Rough figures, taken from calculations and perturbed at random

* hexagonal GaN, F on N's site next to Mn on Ga's site: approximate HSE06 association energy for F_N(+2) + Mn_Ga(-1) → F_N–Mn_Ga(+1) 1.31 eV
* monoclinic HfO2, Ca on the Hf site next to a Sr atom occupying a Hf site: approximate HSE06 (remark: the host may rearrange around Ca_Hf–Sr_Hf(0); the host may rearrange around Ca_Hf(0); the host may rearrange around Sr_Hf(0)) binding energy in the neutral charge state 0.62 eV
* Al2O3, interstitial Cl atom [+1], corundum: approximate r2SCAN migration barrier (in all three dimensions) 1.64 eV